Calculated results with some random noise added

approximate HSE06 hybrid DFT run on monoclinic ZrO2, La atom occupying a Zr lattice site complexed with a La atom occupying a Zr lattice site (LaZr–LaZr) (remark: the host may rearrange around La_Zr–La_Zr(+2); the host may rearrange around La_Zr(+1)) finished: binding energy (positive if they attract) (La_Zr(+1) + La_Zr(+1) → La_Zr–La_Zr(+2)) = 0.9 eV
approximate HSE06 hybrid DFT run on monoclinic HfO2, Sn atom occupying a Hf lattice site complexed with a Sr atom occupying a Hf lattice site (SnHf–SrHf) (remark: the host may rearrange around Sn_Hf–Sr_Hf(+1); a lower state of Sn_Hf–Sr_Hf(+1) may be missing; the host may rearrange around Sr_Hf(+2)) finished: binding energy (positive if they attract) (Fermi level at the host's own trapped hole's level) = 0.25 eV
approximate HSE06 hybrid DFT run on 4H-SiC in P63mc, Mg on Si's site next to Ti on Si's site finished: binding energy (positive if they attract) (Mg_Si(0) + Ti_Si(0) → Mg_Si–Ti_Si(0)) = 0.32 eV
approximate r2SCAN meta-GGA run on corundum Al2O3, Si hopping between interstitial positions, net charge +4 (remark: r2SCAN's barrier changed by +0.51 eV from the smaller supercell to the larger, so it may not be converged in the cell's size) finished: migration barrier (in all three dimensions) = 2.87 eV
approximate HSE06 hybrid DFT run on α-quartz SiO2 in P3221, no. 154, C atom occupying an O lattice site complexed with a N atom occupying an O lattice site (CO–NO) (remark: C_O–N_O(-1) has rearranged away from the named sites; C_O–N_O(-1) may not be converged) finished: binding energy (positive if they attract) (C_O(0) + N_O(-1) → C_O–N_O(-1)) = 1.61 eV
approximate r2SCAN meta-GGA run on zinc-blende GaAs, Ta hopping between interstitial positions, doubly positive, unpaired electrons: 3 (remark: If the spin changes on the way, to 1 unpaired electrons, the barrier in r2SCAN could be as low as 1.73 eV) finished: migration barrier (in all three dimensions) = 2.12 eV
approximate HSE06 hybrid DFT run on wurtzite GaN in P63mc, no. 186, Ca atom occupying a Ga lattice site complexed with a Zn atom occupying a Ga lattice site (CaGa–ZnGa) finished: transition level above valence band (-1/-2) = 1.1 eV
approximate HSE06 hybrid DFT run on InGaZnO4 in P2/m, no. 10, Hf atom occupying an In lattice site complexed with a vacant O site (HfIn–VO), atomically ordered alloy finished: transition level below conduction band (+3/+1) = 0.03 eV
approximate r2SCAN meta-GGA run on diamond-cubic Si, Br hopping between interstitial positions, singly positive (remark: The program warned of excitonic_instability at the lowest form or on the highest hop, so an electronic state may not be the lowest; At the highest saddle the closed shell isn't the lowest electronic state; If the spin changes on the way, to 2 unpaired electrons, the barrier in r2SCAN in the smaller cell could be as low as 1.60 eV) finished: migration barrier (in all three dimensions) = 2.02 eV
approximate HSE06 hybrid DFT run on ordered Hf0.5Zr0.5O2 in Pc, no. 7, Si atom occupying a Hf lattice site complexed with a vacant Hf site (SiHf–VHf), atomically ordered alloy (remark: the host may rearrange around Si_Hf–v_Hf(-1); the host may rearrange around v_Hf(-1); v_Hf can rearrange into a lower defect) finished: binding energy (positive if they attract) (Si_Hf(0) + v_Hf(-1) → Si_Hf–v_Hf(-1)) = 0.98 eV